Machine-learning estimates, not calculations

compound	symmetry	system	theory	result
diamond	-	Ga replacing a C atom next to a Si_C substitution	ML-predicted HSE06	E_B (neutral) -0.99 eV
rhombohedral LaAlO3	-	As on Al's site next to Sn on Al's site	ML-predicted HSE06	fixed-charge binding energy for As_Al(0) + Sn_Al(+1) → As_Al–Sn_Al(+1) 0.1 eV
wurtzite AlN	-	barium on the aluminum site paired with a V_Al vacancy	ML-estimated HSE06	binding energy (positive if they attract) (Fermi level at the conduction band's bottom) -0.3 eV
beta-Si3N4	P63/m	Si on N's site next to Sn on Si's site	ML-HSE06	binding energy (positive if they attract) (Si_N(-1) + Sn_Si(-2) → Si_N–Sn_Si(-3)) 0.51 eV
4H-SiC	P63mc	Ga_Si substitutional defect next to Ga at a site normally held by C	estimated HSE06	defect-pair binding energy for Ga_C(0) + Ga_Si(-1) → Ga_C–Ga_Si(-1) 0.24 eV
B1 MgO	-	Sn in place of one Mg atom paired with the Mg vacancy	ML-HSE06	Fermi-level-dependent binding energy at mid-gap 1.94 eV
bixbyite In2O3	-	single Ni interstitial and Y at a site normally held by In side by side	ML-HSE06	binding energy (positive if they attract) (between neutral defects) 0.1 eV
α-quartz SiO2	P3221	scandium substituting for silicon paired with a sodium atom at an interstitial site	ML-HSE06	binding energy associated with Sc_Si(-1) + Na_i(+1) → Sc_Si–Na_i(0) 1.32 eV
monoclinic HfO2	P21/c	Mo_Hf-Y_Hf pair	estimated HSE06	energy gain upon Mo_Hf(+2) + Y_Hf(-1) → Mo_Hf–Y_Hf(+1) 0.57 eV
monoclinic ZrO2	-	Re_Zr-Sn_Zr pair	ML-predicted HSE06	binding energy at E_F = mid-gap 0.19 eV
theta-Al2O3	-	W on Al's site next to Zn on Al's site	estimated HSE06	binding energy of the complex formed via W_Al(0) + Zn_Al(-1) → W_Al–Zn_Al(-1) 0.07 eV
InGaZnO4	P2/m	In interstitial and Ga occupying one Zn site on neighbouring sites, an ordered alloy	ML-predicted HSE06	binding energy (positive if they attract) (Ga_Zn(+1) + In_i(+1) + 2 e⁻ → Ga_Zn–In_i(0)) 0.02 eV
silicon	-	interstitial manganese paired with an extra, interstitial silicon atom	estimated HSE06	pair binding energy (Mn_i(+1) + Si_i(0) → Mn_i–Si_i(+1)) 2.3 eV
zinc-blende InP	-	Ca atom occupying an In site paired with In substituting for P	ML-estimated HSE06	binding energy in the neutral charge state 1.19 eV
rutile (TiO2)	-	Ta on Ti's site next to interstitial Cr	surrogate HSE06	energy lowering upon pairing, Ta_Ti(+1) + Cr_i(+3) + h⁺ → Ta_Ti–Cr_i(+5) -0.13 eV
antiferrodistortive SrTiO3	-	As-on-Ti substitution in the first coordination shell of C substituting for O	ML-estimated HSE06	pair binding energy at total charge +5 0.82 eV
zinc-blende AlAs	-	Ti on Al's site next to interstitial N	estimated HSE06	binding energy (positive if they attract) (Fermi level at the conduction band's bottom) 0.33 eV
zinc-blende ZnSe	-	substitutional N on the Se sublattice paired with a F_i interstitial	estimated HSE06	binding energy in the neutral charge state 1.47 eV
wurtzite ZnO	P63mc	P_Zn-Sn_Zn pair	ML-HSE06	equilibrium binding energy at the valence band's top -2.17 eV
hexagonal La2O3	-	nearest-neighbour pair of the La vacancy and the Sn_La substitutional defect	ML-predicted HSE06	binding energy (attraction positive) for Sn_La(-3) + v_La(-3) → Sn_La–v_La(-6) -0.8 eV
bixbyite Sc2O3	-	Al_Sc-Nb_Sc pair	estimated HSE06	binding energy (positive if they attract) (Al_Sc(-1) + Nb_Sc(-1) → Al_Sc–Nb_Sc(-2)) 0.27 eV
In0.5Ga0.5As, with In and Ga in alternate (001) planes (the real alloy is mostly random)	-	nearest-neighbor pair of a Zr_Ga substitution and substitutional S on the As sublattice	surrogate HSE06	complex binding energy, S_As(+1) + Zr_Ga(+1) + 2 e⁻ → S_As–Zr_Ga(0) 0.02 eV
Hf0.5Zr0.5O2 in hafnia's polar orthorhombic form, with Hf and Zr in alternate (001) planes	-	Lu on Hf's site next to P on Hf's site	surrogate HSE06	binding energy associated with Lu_Hf(-1) + P_Hf(+1) → Lu_Hf–P_Hf(0) 0.39 eV
wurtzite GaN	-	nearest-neighbor pair of Na replacing a Ga atom and Ca on the Ga site	surrogate HSE06	binding energy (positive if they attract) (Ca_Ga(-1) + Na_Ga(0) → Ca_Ga–Na_Ga(-1)) 0.42 eV
β-Ga2O3	-	Ge_Ga substitution paired with an extra, interstitial Na atom	estimated HSE06	stabilization energy of the pair in Ge_Ga(+1) + Na_i(+1) + 2 e⁻ → Ge_Ga–Na_i(0) -0.05 eV
bulk 2H-WSe2	-	one C atom in place of a host Se atom with Ge at a site normally held by W as its nearest neighbour	surrogate HSE06	complex binding energy for total charge -2 -0.01 eV
zinc-blende ZnS	-	Be on Zn's site next to interstitial Co	ML-estimated HSE06	binding energy of the neutral pair 0.35 eV
fluorite CeO2	-	first-neighbour pair formed by the Li_i defect and the Mn_Ce substitutional defect	ML-estimated HSE06	defect-pair binding energy for Mn_Ce(-2) + Li_i(+1) → Mn_Ce–Li_i(-1) 0.8 eV
bulk hexagonal BN	-	Sc on B's site next to interstitial C	surrogate HSE06	neutral complex dissociation energy 1.17 eV
zinc-blende ZnTe	-	Al_Zn-Ta_Zn complex	ML-HSE06	binding energy for Al_Zn(+1) + Ta_Zn(+1) → Al_Zn–Ta_Zn(+2) -0.18 eV
zinc-blende BAs	-	Si on B's site next to interstitial Cu	estimated HSE06	binding energy of the complex formed via Si_B(+1) + Cu_i(+1) → Si_B–Cu_i(+2) -0.37 eV
α-Ge	-	Ga on Ge's site next to interstitial O	ML-estimated HSE06	association energy for Ga_Ge(-1) + O_i(0) → Ga_Ge–O_i(-1) 0.12 eV